Estimates, from a fitted model

Cd$_3$Te$_2$Cl$_2$ is characterized by an ML-estimated E_g of 2.41 eV.
KCl$_{0.98}$H$_{0.02}$ is characterized by an ML-estimated E_g of 8.49 eV.